formula  space group  theory  electron mass (along c) [m_e]
ordered Sr$_{0.5}$Ca$_{0.5}$Sb$_{2}$O$_{4}$  P1  ML-r²SCAN+U  1.7
H$_{2}$TeO$_{4}$  P2$_{1}$2$_{1}$2$_{1}$  ML-r²SCAN+rVV10  0.5
Li$_{2}$LaAlSe$_{4}$  I$\bar{4}$2m  ML-r2SCAN meta-GGA  0.6
Rb$_{2}$GeI$_{2}$Br$_{2}$  I4/mmm  ML-r²SCAN+rVV10  5